MoTe2 monolayer/Au(110) interface by ML-r2SCAN+rVV10 with HSE06 band edges (remark: this method failed a lab check) → electron barrier 0.54 eV
KRhS2 [P21/m] by ML-r²SCAN → electronic permittivity by r2SCAN 8.4
amorphous SiO2/HfO2 stack with an oxide layer whose cations are 75% germanium and 25% yttrium by ML-r²SCAN (remark: a learned potential made the glass; this method failed a lab check; the HfO2 is largely crystalline) → threshold shift -0.118 V
amorphous germanium aluminum yttrium oxide (Ge0.64Al0.27Y0.09O1.82) by ML-r2SCAN with HSE06's shift (remark: a learned potential made the glass; this method failed a lab check) → predicted Tauc gap 4.62 eV
neptunium hexaboride [Pm-3m, #221], boron vacancy migration, path: the easiest by ML-r2SCAN on a learned potential's paths → migration barrier 0.92 eV
Hf3Rh2Ge4 [C2/m, #12] by ML-r²SCAN → plasma frequency 2.89 eV
3C-SiC(001)–Hf2Pd interface by ML-r²SCAN → interface energy 1.30 J/m²
La4Ti3O12 [P21/c, #14] by ML-r²SCAN → hole mass 5.8 m_e
K2Cd2Pd2Se7S [P-1] by ML-r2SCAN+D4 → mean lattice thermal conductivity with one isotope of each element at 300 K by the Boltzmann equation in r2SCAN 0.71 W/(m K)
Si(110)–V3Pt interface by ML-r²SCAN → interface energy 0.44 J/m²
Th2AsON [I-4m2, #119] by ML-HSE06 → predicted band gap 1.30 eV
Ce3NbFeSn22Ru12 [R3] by ML-r²SCAN → predicted band gap 0.00 eV